Neural-network predictions

Within ML-r2SCAN, Al2Co3Ge in P4/mmm is found to have a (ρλ)_max (worst transport axis) of 17.2 ×10⁻¹⁶ Ω m². Within ML-r2SCAN, CoIn in Pmma is found to have a (ρλ)_max (worst transport axis) of 32.6 ×10⁻¹⁶ Ω m². Hf9In8Nb2Ta5Ti3 in P-1 was studied in ML-r2SCAN, where its (ρλ)_max (worst transport axis) equals 34.5 ×10⁻¹⁶ Ω m². B7CoNb3 in Cmcm was studied in ML-r2SCAN, where its (ρλ)_max (worst transport axis) equals 19.2 ×10⁻¹⁶ Ω m². Within ML-r2SCAN, AlPt8TaTi2 in P6/mmm is found to have a (ρλ)_max (worst transport axis) of 44.7 ×10⁻¹⁶ Ω m². La2Pd12Sb7 in C2/m was studied in ML-r2SCAN, where its (ρλ)_max (worst transport axis) equals 41.5 ×10⁻¹⁶ Ω m². Within ML-r2SCAN+U+rVV10, Cl3Cu3I in P6_3/m is found to have a (ρλ)_max (worst transport axis) of 137 ×10⁻¹⁶ Ω m². Within ML-r2SCAN, Al7Pd4Y3 in C2/m is found to have a (ρλ)_max (worst transport axis) of 37.4 ×10⁻¹⁶ Ω m². Au3Ba2InSn2Y in R3m was studied in ML-r2SCAN, where its (ρλ)_max (worst transport axis) equals 59 ×10⁻¹⁶ Ω m². Within ML-r2SCAN+rVV10, Ag5In5Mg6Sn6 in C2/m is found to have a (ρλ)_max (worst transport axis) of 23.6 ×10⁻¹⁶ Ω m². Within ML-r2SCAN, Mg3Pd8Y21Zn24 in P2 is found to have a (ρλ)_max (worst transport axis) of 43.8 ×10⁻¹⁶ Ω m². Ga3Li4 in Immm was studied in ML-r2SCAN, where its (ρλ)_max (worst transport axis) equals 22.2 ×10⁻¹⁶ Ω m². Ca3VPt12 in P4/mmm was studied in ML-r2SCAN, where its (ρλ)_max (worst transport axis) equals 23.7 ×10⁻¹⁶ Ω m². Within ML-r2SCAN, PtRh2Sc4 in R-3m is found to have a (ρλ)_max (worst transport axis) of 16.4 ×10⁻¹⁶ Ω m². Within ML-r2SCAN, HfIn5Ag2Au2 in P-1 is found to have a (ρλ)_max (worst transport axis) of 25.8 ×10⁻¹⁶ Ω m². B6Mg2Pr in Immm was studied in ML-r2SCAN, where its (ρλ)_max (worst transport axis) equals 35.4 ×10⁻¹⁶ Ω m². La3MgRh4 in Pmmm was studied in ML-r2SCAN, where its (ρλ)_max (worst transport axis) equals 26.0 ×10⁻¹⁶ Ω m². Within ML-r2SCAN, Ag3AuZn4 in I4/mmm is found to have a (ρλ)_max (worst transport axis) of 9.7 ×10⁻¹⁶ Ω m². Within ML-r2SCAN, FeSb2V in Pmc2_1 is found to have a (ρλ)_max (worst transport axis) of 87 ×10⁻¹⁶ Ω m². Within ML-r2SCAN, In10Nb3Te2Zn5 in R-3 is found to have a (ρλ)_max (worst transport axis) of 50 ×10⁻¹⁶ Ω m². Within ML-r2SCAN, AgCa2O6Os in R3 is found to have a (ρλ)_max (worst transport axis) of 161 ×10⁻¹⁶ Ω m². Within ML-r2SCAN, AgBa2Cu4Sn3 in P-4m2 is found to have a (ρλ)_max (worst transport axis) of 41.0 ×10⁻¹⁶ Ω m². Within ML-r2SCAN, Au2Ba2Mg10NiTl6 in P2_1/m is found to have a (ρλ)_max (worst transport axis) of 51 ×10⁻¹⁶ Ω m². AgBa2Cd4Sn3 in P-4m2 was studied in ML-r2SCAN, where its (ρλ)_max (worst transport axis) equals 69 ×10⁻¹⁶ Ω m².